Surrogate-model predictions

According to surrogate r²SCAN+rVV10, C2/c Cu6Sn5(001) on Pm-3m PrMg(110) has a W_sep of 2.21 J/m².